ThTe₂ (thorium telluride) (Pnma, #62) by ML-r2SCAN => estimated bandgap 0.3 eV
GdGa2SnO6 (Pnnm) by ML-r2SCAN => estimated bandgap 1.2 eV
MgSi₂LuO₆ (Cccm, #66) by ML-r2SCAN+U => estimated bandgap 1.1 eV
In₆Al₄Sc₃Y₁₀La₂ (P1, #1) by ML-r2SCAN => estimated bandgap 0.0 eV